{"formula": "Sn(100)–monolayer MoTe2 interface", "xc": "ML-r2SCAN+rVV10 with HSE06 band edges", "remark": "this method failed a lab check", "Ec − EF at the interface [eV]": 0.56}
{"formula": "TiSe2–monolayer PbI2 interface", "xc": "ML-r2SCAN+rVV10 with HSE06 band edges", "remark": "this method failed a lab check", "Ec − EF at the interface [eV]": 1.26}